formula, symmetry, case, method, remark, result
Rh2Bi, P63/mmc, (11-20) surface, ML-RPBE, -, ΔE_H (RPBE) -0.50 eV
RuPaCrO₆, P3̄1c, -, ML-r2SCAN+U, -, average electron effective mass 3.9 m₀
MgCl₂ (0001) [P3̄m1] on a Ta₂O₅ (100) [C2/c] substrate, -, -, ML-r2SCAN+rVV10, this method failed a lab check, work of interfacial separation 0.23 J/m2
Ir₄ZrY₃, P4/mmm, -, ML-r²SCAN, -, E_f -0.88 eV atom⁻¹
a-Al-Sr-Si-O (cation ratio Al:Sr:Si = 48:29:23), -, -, ML-r2SCAN+rVV10, a learned potential made the glass, per-atom formation energy -3.23 eV atom⁻¹
Ag₂F (101̄0) [P3̄m1] on top of In₆WO₁₂ (123̄1̄) [R3̄], -, -, ML-r2SCAN+rVV10 with HSE06 band edges, this method failed a lab check, φBn 0.82 eV
InNaSb₃As, Pnma, Ce substitutional on In, ML-r2SCAN with HSE06 band edges, further charges may be stable, trap level Et − Ev (1+/0) 0.19 eV
AgKRbF₆, Pbam, -, ML-r²SCAN, -, average electron effective mass 6.9 m₀
SnSi₂O₆, C2/c, "(111̄) surface, from the bulk band edges", ML-HSE06, -, ionization potential (IP) 9.64 eV
RhCo₃Fe₈, P3̄m1, -, ML-r²SCAN, -, modulus of elasticity in shear 105 GPa
Li/4H-SiC (0001̄) stack, -, -, ML-r²SCAN, -, interface energy per unit area 1.14 J/m2
MnRuAl, Pnma, -, ML-r²SCAN, -, unscreened plasma frequency 2.66 eV
InBi₃Se₆, P2₁/m, "(100) surface, from the bulk band edges", ML-r2SCAN+rVV10, -, ionization potential (IP) 5.23 eV
Rb6H13Cl3O11P2Zn2, P-1, -, ML-HSE06, -, predicted energy band gap 5.86 eV
"a-As-S-Si-Ge (38 at.% S, 10 at.% Si and 9 at.% Ge, balance As)", -, -, ML-HSE06, a learned potential made the glass, predicted electronic band gap ignoring tail states 2.23 eV
TiCu2Si2, I4/mmm, -, ML-PBEsol + SOC, -, room-temperature resistivity 22.6 μΩ·cm